Estimated by a model fitted to DFT

Calculations on diffusion of interstitial iron in Si (q=+3) with surrogate r²SCAN yield a migration barrier of 0.95 eV.
Calculations on V(Au)-mediated Mo(Au) diffusion in Au with surrogate r²SCAN yield a migration barrier of 1.09 eV.
With ML-r²SCAN, we obtain for diffusion of interstitial aluminum in rhombohedral LiTaO₃ (q=+1) a migration barrier of 1.59 eV.
Calculations on diffusion of interstitial manganese in indium phosphide InP (q=+1) with ML-predicted r²SCAN yield a migration barrier of 0.71 eV.
With ML-r²SCAN, we obtain for diffusion of interstitial nitrogen in tetragonal SnO (q=+1) a migration barrier of 1.28 eV.
With ML-predicted r²SCAN, we obtain for diffusion of interstitial tungsten in β-Ga₂O₃ (q=+1) a migration barrier of 0.94 eV.
With estimated r²SCAN, we obtain for Ru migration by the interstitial mechanism in Al2O3 (space group C2/m) (θ-phase, charge +2) a migration barrier of 1.38 eV.
With estimated HSE, we obtain for diffusion of interstitial zirconium in 4H-SiC (q=+2) a migration barrier of 2.36 eV.